# Approximate values from a learned model for possibly hypothetical materials (not calculations)

According to ML-r2SCAN with HSE06 band edges, nitrogen incorporated on the oxygen sublattice in monoclinic Mg2P2O7 (space group C2/m, no. 12) (growth conditions most conducive to defect formation) (remark: further charges may be stable) has an E_form (E_F at midgap) of 0.7 eV. At the ML model of the study of a defect (r2SCAN, against HSE06's band edges) level, Bi on In's site in InZr3N5 (space group Cmc21) (remark: further charges may be stable) shows a defect formation energy at mid-gap under the most favorable growth conditions of 1.0 eV. At the ML-r2SCAN with HSE06 band edges level, the tantalum vacancy in trigonal Sr5Ta4O15 (space group P-3m1, no. 164) (growth conditions most conducive to defect formation) (remark: further charges may be stable) shows an E_form (E_F at midgap) of 2.7 eV. According to ML-r2SCAN+rVV10 with HSE06 band edges, iron incorporated on the selenium sublattice in orthorhombic GeSe (space group Pnma, no. 62) (growth conditions most conducive to defect formation) (remark: further charges may be stable) has an E_form (E_F at midgap) of 2.0 eV. According to an ML model of the study of a defect (r2SCAN+rVV10, against HSE06's band edges), interstitial Rb in Cu2ZnGeTe3S (space group Cm) (remark: further charges may be stable) has a defect formation energy at mid-gap under the most favorable growth conditions of 3.1 eV. According to ML-r2SCAN+rVV10 with HSE06 band edges, the phosphorus vacancy in tetragonal ZnGeP2 (space group I-42d, no. 122) (growth conditions most conducive to defect formation) (remark: further charges may be stable) has an E_form (E_F at midgap) of 1.8 eV. According to ML-r2SCAN with HSE06 band edges, vanadium incorporated on the titanium sublattice in tetragonal Li2MnTiO4 (space group P4_122, no. 91) (growth conditions most conducive to defect formation) (remark: further charges may be stable) has an E_form (E_F at midgap) of 0.1 eV. At the ML-r2SCAN+rVV10 with HSE06 band edges level, the tellurium vacancy in monoclinic YSb3Te6 (space group Cm, no. 8) (growth conditions most conducive to defect formation) (remark: further charges may be stable) shows an E_form (E_F at midgap) of 1.6 eV. According to ML-r2SCAN+rVV10 with HSE06 band edges, C on As's site in In2AsP (space group P-4m2) (in the growth that favours it most) (remark: further charges may be stable) has an E_form (E_F at midgap) of 2.5 eV. According to an ML model of the study of a defect (r2SCAN, against HSE06's band edges), interstitial N in HfSiO4 (space group I41/amd) (remark: further charges may be stable) has a defect formation energy at mid-gap under the most favorable growth conditions of 6.1 eV. At the ML model of the study of a defect (r2SCAN+rVV10, against HSE06's band edges) level, tellurium incorporated on the iodine sublattice in trigonal AcH2I (space group P-3m1, no. 164) (remark: further charges may be stable) shows a defect formation energy at mid-gap under the most favorable growth conditions of 2.5 eV. At the ML-r2SCAN+rVV10 with HSE06 band edges level, Sc on Ti's site in TiS2 (space group P-3m1) (in the growth that favours it most) (remark: further charges may be stable) shows an E_form (E_F at midgap) of 0.5 eV. At the ML model of the study of a defect (r2SCAN, against HSE06's band edges) level, Y on Al's site in Bi2Al4O9 (space group Pbam) (remark: further charges may be stable) shows a defect formation energy at mid-gap under the most favorable growth conditions of 2.1 eV. According to ML-r2SCAN with HSE06 band edges, interstitial hydrogen in monoclinic BaNbRu4O3F15 (space group P2_1/c, no. 14) (growth conditions most conducive to defect formation) (remark: further charges may be stable) has an E_form (E_F at midgap) of 0.5 eV. At the ML-r2SCAN with HSE06 band edges level, cobalt incorporated on the germanium sublattice in monoclinic Ga4GeO8 (space group C2/m, no. 12) (growth conditions most conducive to defect formation) (remark: further charges may be stable) shows an E_form (E_F at midgap) of 1.0 eV. At the ML-r2SCAN with HSE06 band edges level, the lutetium vacancy in monoclinic LuPO4 (space group C2/c, no. 15) (growth conditions most conducive to defect formation) (remark: further charges may be stable) shows an E_form (E_F at midgap) of -0.2 eV. According to ML-r2SCAN+rVV10 with HSE06 band edges, lithium incorporated on the zinc sublattice in cubic CdZn3Te4 (space group P-43m, no. 215) (growth conditions most conducive to defect formation) (remark: further charges may be stable) has an E_form (E_F at midgap) of -0.1 eV. At the ML model of the study of a defect (r2SCAN+rVV10, against HSE06's band edges) level, interstitial silicon in tetragonal CsCuO (space group I4_1/amd, no. 141) (remark: further charges may be stable) shows a defect formation energy at mid-gap under the most favorable growth conditions of 6.4 eV. According to an ML model of the study of a defect (r2SCAN+rVV10, against HSE06's band edges, with one trapped carrier's self-interaction removed), Rh on Al's site in AgAlS2 (space group I-42d) (remark: further charges may be stable) has a defect formation energy at mid-gap under the most favorable growth conditions of 1.7 eV. According to ML-r2SCAN with HSE06 band edges, an oxygen self-interstitial in orthorhombic ZnTa2O6 (space group Pbcn, no. 60) (growth conditions most conducive to defect formation) (remark: further charges may be stable) has an E_form (E_F at midgap) of 3.0 eV. At the ML-r2SCAN+rVV10 with HSE06 band edges level, nitrogen incorporated on the oxygen sublattice in monoclinic Bi2O2Se (space group C2/c, no. 15) (growth conditions most conducive to defect formation) (remark: further charges may be stable) shows an E_form (E_F at midgap) of 2.7 eV. At the ML-r2SCAN+rVV10 with HSE06 band edges level, a sulfur-on-thallium antisite in triclinic Tl2GeS3 (space group P-1, no. 2) (growth conditions most conducive to defect formation) (remark: further charges may be stable) shows an E_form (E_F at midgap) of 0.9 eV. At the ML-r2SCAN with HSE06 band edges level, the oxygen vacancy in monoclinic NaGdAs2O7 (space group C2, no. 5) (growth conditions most conducive to defect formation) (remark: further charges may be stable) shows an E_form (E_F at midgap) of 0.7 eV. According to an ML model of the study of a defect (r2SCAN, against HSE06's band edges), interstitial hydrogen in monoclinic Cd2Ge2AsP3 (space group C2, no. 5) (remark: further charges may be stable) has a defect formation energy at mid-gap under the most favorable growth conditions of 1.3 eV. At the ML-r2SCAN+rVV10 with HSE06 band edges level, interstitial hydrogen in rhombohedral BiBr3 (space group R-3, no. 148) (growth conditions most conducive to defect formation) (remark: further charges may be stable) shows an E_form (E_F at midgap) of 1.5 eV. At the ML-r2SCAN with HSE06 band edges level, the magnesium vacancy in orthorhombic CaMg3O6 (space group Cmmm, no. 65) (growth conditions most conducive to defect formation) (remark: further charges may be stable) shows an E_form (E_F at midgap) of 0.2 eV. According to ML-r2SCAN+rVV10 with HSE06 band edges, the tellurium vacancy in trigonal MgZnTe2 (space group P3m1, no. 156) (growth conditions most conducive to defect formation) (remark: further charges may be stable) has an E_form (E_F at midgap) of 2.3 eV. According to ML-r2SCAN with HSE06 band edges, interstitial sodium in corundum-type In2S3 (growth conditions most conducive to defect formation) (remark: further charges may be stable) has an E_form (E_F at midgap) of 0.0 eV. At the ML-r2SCAN with HSE06 band edges level, interstitial hydrogen in rhombohedral Sr2CuO2Br (space group R-3m, no. 166) (growth conditions most conducive to defect formation) (remark: further charges may be stable) shows an E_form (E_F at midgap) of 1.8 eV. According to ML-r2SCAN with HSE06 band edges, Cl on S's site in RbPt2S3 (space group R-3m) (in the growth that favours it most) (remark: further charges may be stable) has an E_form (E_F at midgap) of 2.1 eV. According to an ML model of the study of a defect (r2SCAN+rVV10, against HSE06's band edges), fluorine incorporated on the sulfur sublattice in rhombohedral CsLaS2 (space group R-3m, no. 166) (remark: further charges may be stable) has a defect formation energy at mid-gap under the most favorable growth conditions of -0.5 eV. According to an ML model of the study of a defect (r2SCAN, against HSE06's band edges), interstitial hydrogen in monoclinic LuNbO4 (space group C2/c, no. 15) (remark: further charges may be stable) has a defect formation energy at mid-gap under the most favorable growth conditions of 0.8 eV.